Estimated by a model fitted to DFT

When the monoclinic Nb2Se (100)/rhombohedral InSe (0001) interface is calculated with surrogate r2SCAN+rVV10 (remark: this method failed a lab check: work of separation), the work of interfacial separation is 0.77 J/m².